- Zr3IrAu2 (P-3m1): ML-r²SCAN formation energy -0.63 eV per atom
- amorphous Te73Cu13Ir6Pt8: ML-r²SCAN (remark: a learned potential made the glass; the modulus is about 15% above a fully relaxed glass's) Young's modulus 28.7 GPa
- glassy Ta0.51Y0.42Si0.07O2.04: an ML model of a learned potential density 6.09 g/cm³
- ZnGe(PO4)2 (P3221): ML-r2SCAN+rVV10 electron effective mass 0.56 electron masses
- Ba2LaPd (210) (P4_2/nnm): an ML model of the study of adsorption in HSE06+D4 (starting from r2SCAN's structures) adsorption energy of H by HSE06+D4 -0.84 eV
- ZrWO4 (C2/m): ML-r2SCAN+U electron effective mass 1.53 electron masses
- Gd2IrO5 (10-10) (P-6m2): ML-GGA-PBEsol work function 4.45 eV
- Zr2Co2Zn3 (40-1) (C2/m): ML-r²SCAN work function 3.98 eV
- K2Rh2SnO6 (C2/m): ML-r2SCAN, with HSE06's ε∞ static dielectric constant 8.2
- C15 ZrW2 (111)/cubic Li3Sb (111) interface: ML-r2SCAN+rVV10 with HSE06 band edges (remark: this method failed a lab check) electron barrier 0.42 eV
- LiNiPO4 (001) (Imma): ML-r²SCAN adsorption energy of O by r2SCAN 2.97 eV
- BaCa2Al5Si2GePt4 (P-6m2), (11-20) surface: ML-RPBE adsorption energy of CH3 by RPBE 0.42 eV
- Al3PSe3 (Cmc2_1): ML-r2SCAN+rVV10 formation energy -0.89 eV per atom
- Cu2MgZrO4 (P2/m): ML-r²SCAN hole mass 2.51 m_e
- Sn (I4_1/amd), zinc dissolved at low concentration: ML-r²SCAN heat of solution from its element 0.35 eV
- Ti3Sm2V4 (P2_1/c): ML-r²SCAN plasma frequency 1.48 eV
- Ca3LaCu3O6Cl2 (I4mm): ML-r2SCAN+rVV10 plasma frequency 1.86 eV
- Cu3VS4 (P-43m), S_i center, at the chemical potential limit most favorable to the defect: ML-r2SCAN with HSE06 band edges (remark: further charges may be stable) formation energy with Fermi level in mid gap 1.82 eV
- BaS2 (I4/mcm), Ba diffusion via vacancies, ion charge: 2, path: the easiest: ML-r2SCAN+rVV10 on a learned potential's paths migration barrier 0.95 eV
- I4/mcm Zr2Si(211) on Pnma BaSi2O5(100), fit 2: ML-r2SCAN+rVV10 with HSE06 band edges (remark: this method failed a lab check) electron barrier 1.27 eV
- Rb2SrSb2Mo2RuO17 (P-1), temperature: 300: ML-r²SCAN mean lattice thermal conductivity with one isotope of each element at 300 K by the Boltzmann equation in r2SCAN 0.94 W/(m K)
- amorphous Ga15Sb6Se79: ML-HSE (remark: a learned potential made the glass) estimated gap without tail states 1.71 eV
- glassy Al0.72P0.14Sr0.14O1.57: ML-r2SCAN+rVV10 (remark: a learned potential made the glass) density 3.16 g/cm³
- junction between CdTe and CdxMg1−xTe (x = 0.75) on InSb(110): ML-HSE06 + spin-orbit coupling (remark: this method failed a lab check) hole barrier from the first layer into the second 0.16 eV
- ordered GaSb0.75As0.125P0.125 (Pna2_1): ML-r²SCAN formation energy -0.27 eV per atom
- SbBiSe4 (P222_1): ML-r2SCAN+rVV10 estimated band gap 0.94 eV
- Os/3C-SiC (110): ML-r2SCAN with HSE06 band edges (remark: this method failed a lab check) electron barrier 0.68 eV
- Ca3Ru4Au4 (I-43m), Au_Ru + Ru_Au antisite pair, charge: 0: ML-r²SCAN energy to exchange two nearby atoms 0.66 eV
- glassy aluminum gallium oxynitride (Al0.63Ga0.37O0.75N0.5): ML-r²SCAN (remark: a learned potential made the glass) estimated gap with tail states 2.63 eV
- CoAl (110)/Si-terminated La2SiO5 (010): ML-r2SCAN+rVV10 with HSE06 band edges electron barrier 2.18 eV
- ReTiN2 (Cmcm), (111) surface: ML-r2SCAN+rVV10 surface energy 2.24 J/m²
- cubic NaF (100)/cubic SrTiO3 (110), coincidence cell 2: ML-r2SCAN+rVV10 with HSE06 band edges valence offset (film less substrate) -2.77 eV